Estimated by a model fitted to DFT

When Im-3m W(110) on F-43m BP(110) is calculated with estimated r²SCAN+rVV10 (remark: this method failed a lab check: work of separation), the interfacial work of separation is 3.98 J m⁻². When a P6/mmm BaAg5 (10-10)/I4/mcm TiSb2 (110) junction is calculated with estimated r²SCAN+rVV10, the interfacial work of separation is 1.75 J m⁻².